Surrogate-model predictions

formula, functional, remark, result
Ca(001) on a PbWO4(101) substrate, ML-predicted r2SCAN+rVV10, this method failed a lab check: a work of adhesion's change between two substrates, reversible work per unit area to separate the interface into two free surfaces 1.19 J/m2
Be2C(111)/AgCu2PS4(010), ML-predicted r2SCAN+rVV10, -, work per unit area to separate the interface into two free surfaces 0.63 J/m2
Pnma Ni3B(010) on I4/mmm MoSi2(110), ML-predicted r2SCAN+rVV10, -, work per unit area to separate the interface into two free surfaces 4.87 J/m2
TaAs(001)/PtAl(100), ML-predicted r2SCAN+rVV10, -, work per unit area to separate the interface into two free surfaces 4.15 J/m2
Ag(001) on a LaGaO3(010) substrate, ML-predicted r2SCAN+rVV10, this method failed a lab check: a work of adhesion's change between two substrates, reversible work per unit area to separate the interface into two free surfaces 1.49 J/m2
Im-3m Mo(100) on P-6m2 WN(10-12), ML-predicted r2SCAN+rVV10, -, work per unit area to separate the interface into two free surfaces 4.9 J/m2
Al(100)/DyH2(110), ML-predicted r2SCAN+rVV10, -, work per unit area to separate the interface into two free surfaces 1.28 J/m2
TaP(101)/DyH2(111), ML-predicted r2SCAN+rVV10, -, work per unit area to separate the interface into two free surfaces 2.47 J/m2
Pnma Ni2Si(100) on P21/m PbTi3O7(100), ML-predicted r2SCAN+rVV10, this method failed a lab check: work of separation, work per unit area to separate the interface into two free surfaces 1.09 J/m2
Nb3Pt(110)/InSe(0001) [P63/mmc], ML-predicted r2SCAN+rVV10, this method failed a lab check: work of separation, work per unit area to separate the interface into two free surfaces 2.2 J/m2
Imm2 Cu2SnTe3(010) on I4/mmm Ba2ZrO4(110), ML-predicted r2SCAN+rVV10, this method failed a lab check: work of separation, work per unit area to separate the interface into two free surfaces 0.58 J/m2
Pt(111) on PbO(001) (litharge structure), ML-predicted r2SCAN+rVV10, this method failed a lab check: a work of adhesion's change between two substrates, reversible work per unit area to separate the interface into two free surfaces 1.19 J/m2
SnF3(111)/6H SiC(0001)B, ML-predicted r2SCAN+rVV10, -, work per unit area to separate the interface into two free surfaces 2.32 J/m2
BaNb7O9(001)/ScAs(100), ML-predicted r2SCAN+rVV10, -, work per unit area to separate the interface into two free surfaces 1.03 J/m2
LaCu2(10-11)/TiSi2(001) [Fddd], ML-predicted r2SCAN+rVV10, -, work per unit area to separate the interface into two free surfaces 2.57 J/m2
WSi2(001)/TlInS2(0001), ML-predicted r2SCAN+rVV10, this method failed a lab check: work of separation, work per unit area to separate the interface into two free surfaces 0.53 J/m2
HfB2(11-20)/BaCu2O2(100), ML-predicted r2SCAN+rVV10, this method failed a lab check: work of separation, work per unit area to separate the interface into two free surfaces 2.58 J/m2
TmMg(100)/TaON(100), ML-predicted r2SCAN+rVV10, this method failed a lab check: work of separation, work per unit area to separate the interface into two free surfaces 3.22 J/m2
P6/mmm SrPd5(0001) on P-3m1 MgO2H2(0001), ML-predicted r2SCAN+rVV10, this method failed a lab check: work of separation, work per unit area to separate the interface into two free surfaces 0.61 J/m2
Pa-3 FeS2(100) on Fd-3m Si(100), ML-predicted r2SCAN+rVV10, -, work per unit area to separate the interface into two free surfaces 1.78 J/m2
Ir4Si5(100)/cubic GeTe(111), ML-predicted r2SCAN+rVV10, this method failed a lab check: work of separation, work per unit area to separate the interface into two free surfaces 1.22 J/m2
YbSi2(11-20)/Mo3Al2C(100), ML-predicted r2SCAN+rVV10, -, work per unit area to separate the interface into two free surfaces 2.88 J/m2
AuSn4(001)/InF3(01-12), ML-predicted r2SCAN+rVV10, this method failed a lab check: work of separation, work per unit area to separate the interface into two free surfaces 0.65 J/m2
RuAl2(001)/Y2SiO5(11-1), ML-predicted r2SCAN+rVV10, -, work per unit area to separate the interface into two free surfaces 1.39 J/m2
Pnma PdGe(111) on Im-3m Li(100), ML-predicted r2SCAN+rVV10, -, work per unit area to separate the interface into two free surfaces 2.2 J/m2
SrSn(001)/Hf3Al3C5(0001), ML-predicted r2SCAN+rVV10, -, work per unit area to separate the interface into two free surfaces 1.76 J/m2
Ti3AlC2(0001)/ScGe(111), ML-predicted r2SCAN+rVV10, -, work per unit area to separate the interface into two free surfaces 3.24 J/m2
Pnma Cr3C2(100) on P63/mmc MoS2(0001), ML-predicted r2SCAN+rVV10, this method failed a lab check: work of separation, work per unit area to separate the interface into two free surfaces 1.75 J/m2
Ta(110)/LaRu2(110), ML-predicted r2SCAN+rVV10, -, work per unit area to separate the interface into two free surfaces 4.5 J/m2
Nb(110) on a Nb2C(01−11) substrate, ML-predicted r2SCAN+rVV10, "this method has passed no lab check, and failed one on pairs that react", reversible work per unit area to separate the interface into two free surfaces 4.16 J/m2
Ag(111) on a SrMoO4(001) substrate, ML-predicted r2SCAN+rVV10, this method failed a lab check: a work of adhesion's change between two substrates, reversible work per unit area to separate the interface into two free surfaces 0.49 J/m2
Pnnm NiSb2(010) on Pmmn Cu3Al(001), ML-predicted r2SCAN+rVV10, -, work per unit area to separate the interface into two free surfaces 1.63 J/m2